Machine-learning estimates, not calculations

When Pm-3m PrHg (111)/R-3m B13C2 (0001) is calculated with ML-r2SCAN+rVV10, the work of separation is 3.56 J/m².
We ran ML-r2SCAN+rVV10 on Fm-3m LaMg3 (110)/P63/mmc Mg (10-10) and found that its work of separation is 1.5 J/m².
When Fm-3m SrS (100)/P-4m2 CdZnTe2 (001) [zincblende (100)] is calculated with ML-r2SCAN+rVV10, the work of separation is 0.67 J/m².
When P4132 Nb3Al2C(110) on I4/mmm Pt2Si(100) is calculated with ML-r2SCAN+rVV10, the work of separation is 3.79 J/m².
When Fd-3m HfMo2(111) on I4/mmm Sr2ZnN2(001) is calculated with ML-r2SCAN+rVV10 (remark: this method failed a lab check: work of separation), the work of separation is 2.23 J/m².
When Pnma NiSi (001)/I41/amd Mo2N (101) is calculated with ML-r2SCAN+rVV10, the work of separation is 4.48 J/m².
We ran ML-r2SCAN+rVV10 on Fm-3m Cu(100) on Fm-3m NdTe(100) and found that its work of separation is 1.62 J/m².
When Fm-3m LaH2(111) on Pm-3n V3Sn(100) is calculated with ML-r2SCAN+rVV10, the work of separation is 2.15 J/m².
We ran ML-r2SCAN+rVV10 on Pm-3m TiRu(111) on Fm-3m TbTe(100) and found that its work of separation is 2.27 J/m².
We ran ML-r2SCAN+rVV10 on P42/mnm CrO2(110) on Fm-3m HgF2(111) (remark: this method failed a lab check: work of separation) and found that its work of separation is 1.53 J/m².
We ran ML-r2SCAN+rVV10 on P63/mmc Hf(0001) on Fd-3m Si(111) (remark: this method failed a lab check: work of separation) and found that its work of separation is 3.55 J/m².
We ran ML-r2SCAN+rVV10 on I41md TaAs (001)/P63/m Nb3S4 (11-20) and found that its work of separation is 2.79 J/m².
We ran ML-r2SCAN+rVV10 on P63/mmc TaS2(0001) on F-43m ZnSe(110) (remark: this method failed a lab check: work of separation) and found that its work of separation is 0.25 J/m².
We ran ML-r2SCAN+rVV10 on Cmc21 Ag5SbS4(010) on P-3m1 SrMg2As2(0001) and found that its work of separation is 0.53 J/m².
When P-6m2 MoP(0001) on P42/mnm CoGa3(111) is calculated with ML-r2SCAN+rVV10, the work of separation is 4.2 J/m².
When P4/mmm MnPt (101)/Fm-3m NaCl (100) is calculated with ML-r2SCAN+rVV10 (remark: this method failed a lab check: work of separation), the work of separation is 0.43 J/m².